{"compound": "amorphous Te24As8Se68", "method": "ML-r2SCAN with HSE06's shift", "remark": "a learned potential made the glass; this method failed a lab check", "estimated Tauc-plot optical bandgap [eV]": 1.0}
{"compound": "Pb(001) coating on MgCO3(10−14)", "method": "ML-r2SCAN+rVV10", "remark": "this method failed a lab check", "separation work [J m⁻²]": 0.3}
{"compound": "a-Ba0.6Ga0.4Ox", "method": "ML-r2SCAN with HSE06's shift", "remark": "a learned potential made the glass; this method failed a lab check", "estimated Tauc-plot optical bandgap [eV]": 4.1}
{"compound": "Cs4TcO5", "space_group": "I4, no. 79", "method": "ML-r2SCAN", "formation energy per atom [eV atom⁻¹]": -1.7}
{"compound": "C21H15FO2S", "space_group": "P21", "method": "ML-r2SCAN", "r2SCAN electronic dielectric constant": 3.0}
{"compound": "La4Ge3S12", "space_group": "R3c, no. 161", "system": "T = 300 K", "method": "ML-r2SCAN", "κL (isotopically pure) [W/(m K)]": 0.6}
{"compound": "RbNiAsO4", "space_group": "R-3, no. 148", "method": "ML-HSE06", "high-frequency dielectric constant ε∞": 2.9}
{"compound": "Sn5Sb6", "space_group": "R-3m, no. 166", "system": "neutral Sb vacancy, at the Sb-rich extreme", "method": "ML-r2SCAN", "formation energy E_f [eV]": 0.8}
{"compound": "Sc2CuIn", "space_group": "P4/mmm, no. 123", "method": "ML-r2SCAN", "estimated energy band gap [eV]": 0.0}
{"compound": "Sr2CuNi2Ir2Rh(001)", "space_group": "I4/mmm, no. 139", "method": "ML-r2SCAN", "surface energy per unit area [J m⁻²]": 0.7}
{"compound": "TlSn3", "space_group": "F-43m", "system": "(110) surface", "method": "ML-r2SCAN+rVV10", "surface energy per unit area [J m⁻²]": 0.5}
{"compound": "Mo3Lu on amorphous Al2O3", "method": "ML-r2SCAN", "remark": "a learned potential made the glass", "unrelaxed work of separation [J m⁻²]": 2.9}
{"compound": "Si15H16Br2O", "space_group": "Cc, no. 9", "method": "ML-r2SCAN+rVV10", "CBM effective mass [mₑ]": 2.1}
{"compound": "bilayer ThLaSe6", "method": "ML-r2SCAN+rVV10", "remark": "this method failed a lab check", "work of adhesion (Wad) [J m⁻²]": 0.35}
{"compound": "Nd2PmPa3O12", "space_group": "Fddd, no. 70", "method": "ML-r2SCAN", "remark": "4f levels left out", "estimated energy band gap [eV]": 3.2}
{"compound": "Pd3ZnRh8", "space_group": "R-3, no. 148", "method": "ML-r2SCAN", "plasma frequency ωp [eV]": 4.5}